ML estimates (not calculations)

Calculations on Li8Mg7NiGe8O40 (C2/c) with ML-r2SCAN+U yield a universal anisotropy of 0.32.

With ML-r2SCAN+U, we obtain for ZnPtO3 (P-1, #2) a universal anisotropy of 1.67.

Calculations on Zn4NiSnAu4 (Fm-3m, #225) with ML-r2SCAN meta-GGA yield a universal anisotropy of 5.5.

Calculations on La3Sm3ClS8 (R-3m, #166) with ML-r2SCAN+rVV10 yield a universal anisotropy of 1.08.

With ML-r2SCAN+U, we obtain for MnSnVO6 (P2/c, #13) a universal anisotropy of 0.70.

Calculations on Hf3NiZn2 (P4/mmm, #123) with ML-r2SCAN meta-GGA yield a universal anisotropy of 1.12.

Calculations on MgSb2 (P43212, #96) with ML-r2SCAN+rVV10 yield a universal anisotropy of 0.54.

Calculations on CaCuSnS2 (P21/m) with ML-r2SCAN meta-GGA yield a universal anisotropy of 1.44.

With ML-r2SCAN meta-GGA, we obtain for Ca4La15ScGa2Rh4 (P-6m2, #187) a universal anisotropy of 0.187.

Calculations on C12H10Br2N2 (P21/c) with ML-r2SCAN+rVV10 yield a universal anisotropy of 3.1.

With ML-r2SCAN meta-GGA, we obtain for NaAsF6 (Fm-3m, #225) a universal anisotropy of 4.6.

With ML-r2SCAN meta-GGA, we obtain for Pb2TiO(SO3)2ClF (P21, #4) a universal anisotropy of 0.72.